Estimated by a model fitted to DFT

cubic PrCd(100) on top of cubic Pd(110) was studied in estimated r2SCAN+rVV10, where its work of separation equals 4.58 J/m².
P63mc MoN(10-10) on R-3c Zr3O(10-11) was studied in estimated r2SCAN+rVV10, where its work of separation equals 3.95 J/m².
P6422 TaSi2(10-11) on P2/c ZnWO4(010) was studied in estimated r2SCAN+rVV10 (remark: this method failed a lab check: work of separation), where its work of separation equals 1.12 J/m².
orthorhombic TiB(101) on top of rhombohedral SrCN2(01-12) was studied in estimated r2SCAN+rVV10 (remark: this method failed a lab check: work of separation), where its work of separation equals 1.52 J/m².
P-3m1 AgScSe2(10-10) on Pnma BaBr2(101) was studied in estimated r2SCAN+rVV10, where its work of separation equals 0.59 J/m².
Within estimated r2SCAN+rVV10, cubic Ir2P(100) on top of cubic YZn(100) is found to have a work of separation of 4.71 J/m².
cubic ScPtSb(110) on top of tetragonal PdS(101) was studied in estimated r2SCAN+rVV10, where its work of separation equals 2.25 J/m².
Within estimated r2SCAN+rVV10, orthorhombic Ir2Si(010) on top of cubic LaZn(110) is found to have a work of separation of 3.58 J/m².
Within estimated r2SCAN+rVV10, rhombohedral B6P(10-11) on top of cubic InAs(100) is found to have a work of separation of 2.54 J/m².
cubic LaSn3(100) on top of trigonal BaMg2Sb2(10-11) was studied in estimated r2SCAN+rVV10 (remark: this method failed a lab check: work of separation), where its work of separation equals 0.98 J/m².
F-43m ZnS(110) on P42/mnm MgF2(110) was studied in estimated r2SCAN+rVV10, where its work of separation equals 0.3 J/m².
a film of Ce(111) on Zr-terminated Zr2SnC(0001) was studied in estimated r2SCAN+rVV10 (remark: this method has passed no lab check, and failed one on pairs that react), where its work of separation equals 2.65 J/m².
Within estimated r2SCAN+rVV10, tetragonal MgSiAs2(110) on top of monoclinic SrGa4O7(110) is found to have a work of separation of 1.55 J/m².
cubic MgCu2(111) on top of orthorhombic V6Si5(110) was studied in estimated r2SCAN+rVV10, where its work of separation equals 3.26 J/m².
Within estimated r2SCAN+rVV10, orthorhombic LaRh(001) on top of orthorhombic ScAlN2(100) [wurtzite (11-20)] (remark: this method failed a lab check: work of separation) is found to have a work of separation of 1.9 J/m².
orthorhombic Co2Si(100) on top of cubic VTc(110) was studied in estimated r2SCAN+rVV10, where its work of separation equals 5.1 J/m².
cubic Ag(110) on top of cubic CdSe(111)A was studied in estimated r2SCAN+rVV10 (remark: this method failed a lab check: work of separation), where its work of separation equals 0.97 J/m².
Pnma TiB(101) on C2/m Ga4GeO8(20-1) was studied in estimated r2SCAN+rVV10 (remark: this method failed a lab check: work of separation), where its work of separation equals 2.95 J/m².
tetragonal Sn(100) on top of hexagonal SrP(10-10) was studied in estimated r2SCAN+rVV10 (remark: this method failed a lab check: work of separation), where its work of separation equals 1.19 J/m².
hexagonal Pt2Ge(10-11) on top of cubic Ir2P(110) was studied in estimated r2SCAN+rVV10, where its work of separation equals 3.16 J/m².
Within estimated r2SCAN+rVV10, orthorhombic W2C(010) on top of cubic TiC(100) is found to have a work of separation of 3.72 J/m².
Within estimated r2SCAN+rVV10, cubic LiZn(111) on top of cubic Li(110) is found to have a work of separation of 1.09 J/m².
orthorhombic Y3TaO7(100) on top of cubic CdS(110) was studied in estimated r2SCAN+rVV10, where its work of separation equals 0.86 J/m².
Within estimated r2SCAN+rVV10, monoclinic Pt3Si(10-1) on top of hexagonal Hf5Ge3(10-10) is found to have a work of separation of 4.9 J/m².